{"compound": "β-(InxGa1−x)2O3 (x = 0.25)/β-Al0.5In0.25Ga1.25O3 heterostructure, coherently strained to (−201)-oriented β-Al1.25Ga0.75O3", "method": "an ML model of a dielectric-dependent hybrid+SOC", "remark": "this method failed a lab check", "hole barrier from the first layer into the second [eV]": 0.2}
{"compound": "SrZr0.5Sn0.5O3/AgTaO3 on Ca0.5Pb0.5Zr0.5Ge0.5O3(001)", "method": "an ML model of a dielectric-dependent hybrid+SOC", "remark": "this method failed a lab check", "hole barrier from the first layer into the second [eV]": -1.2}
{"compound": "β-(LaxGa1−x)2O3 (x = 0.75)/β-Al1.5In0.25Ga0.25O3 heterostructure, coherently strained to (010)-oriented β-Ga2O3", "method": "an ML model of a dielectric-dependent hybrid+SOC", "remark": "this method failed a lab check", "hole barrier from the first layer into the second [eV]": 0.4}
{"compound": "CaSnO3/LaScO3 heterostructure, coherently strained to (001)-oriented AgNbO3", "method": "an ML model of a dielectric-dependent hybrid+SOC", "remark": "this method failed a lab check", "hole barrier from the first layer into the second [eV]": -0.9}
{"compound": "SrxCa1−xTiO3 (x = 0.5)/Ba0.5Pb0.5Zr0.75Ge0.25O3 heterostructure, coherently strained to (001)-oriented Ba0.5Pb0.5SnO3", "method": "an ML model of a dielectric-dependent hybrid+SOC", "remark": "this method failed a lab check", "hole barrier from the first layer into the second [eV]": -0.1}
{"compound": "KxAg1−xNbO3 (x = 0.5)/AgTaO3 heterostructure, coherently strained to (001)-oriented Ba0.5Sr0.5TiO3", "method": "an ML model of a dielectric-dependent hybrid+SOC", "remark": "this method failed a lab check", "hole barrier from the first layer into the second [eV]": -0.1}
{"compound": "CaxPb1−xHfO3 (x = 0.5)/YAlxSc1−xO3 (x = 0.5) heterostructure, coherently strained to (001)-oriented KTaO3", "method": "an ML model of a dielectric-dependent hybrid+SOC", "remark": "this method failed a lab check", "hole barrier from the first layer into the second [eV]": 1.1}
{"compound": "β-(AlxGa1−x)2O3 (x = 0.625)/β-Ga2O3 heterostructure, coherently strained to (010)-oriented β-Al0.25Ga1.75O3", "method": "an ML model of a dielectric-dependent hybrid+SOC", "remark": "this method failed a lab check", "hole barrier from the first layer into the second [eV]": -0.1}
{"compound": "PbSnO3/BaxPb1−xTiO3 (x = 0.5) heterostructure, coherently strained to (001)-oriented SrTiO3", "method": "an ML model of a dielectric-dependent hybrid+SOC", "remark": "this method failed a lab check", "hole barrier from the first layer into the second [eV]": -0.4}
{"compound": "LaGaO3/BaxPb1−xTiO3 (x = 0.5) heterostructure, coherently strained to (001)-oriented BaTiO3", "method": "an ML model of a dielectric-dependent hybrid+SOC", "remark": "this method failed a lab check", "hole barrier from the first layer into the second [eV]": -0.9}
{"compound": "AgSbO3/PbSnO3 heterostructure, coherently strained to (001)-oriented SrTiO3", "method": "an ML model of a dielectric-dependent hybrid+SOC", "remark": "this method failed a lab check", "hole barrier from the first layer into the second [eV]": 0.1}
{"compound": "La0.5Y0.5Ga0.25Sc0.75O3/SrSnO3 on SrHf0.75Ti0.25O3(001)", "method": "an ML model of a dielectric-dependent hybrid+SOC", "remark": "this method failed a lab check", "hole barrier from the first layer into the second [eV]": 0.7}
{"compound": "BaxPb1−xTiO3 (x = 0.5)/KTaxSb1−xO3 (x = 0.75) heterostructure, coherently strained to (001)-oriented AgNbO3", "method": "an ML model of a dielectric-dependent hybrid+SOC", "remark": "this method failed a lab check", "hole barrier from the first layer into the second [eV]": 1.4}
{"compound": "PbSnO3/Ca0.5Pb0.5ZrO3 on BaSn0.5Ge0.5O3(001)", "method": "an ML model of a dielectric-dependent hybrid+SOC", "remark": "this method failed a lab check", "hole barrier from the first layer into the second [eV]": -0.5}
{"compound": "SrSnO3/Ba0.5Sr0.5Zr0.75Sn0.25O3 on CaZrO3(001)", "method": "an ML model of a dielectric-dependent hybrid+SOC", "remark": "this method failed a lab check", "hole barrier from the first layer into the second [eV]": -0.2}
{"compound": "KTaO3/SrxPb1−xSnO3 (x = 0.5) heterostructure, coherently strained to (001)-oriented KTaO3", "method": "an ML model of a dielectric-dependent hybrid+SOC", "remark": "this method failed a lab check", "hole barrier from the first layer into the second [eV]": -0.6}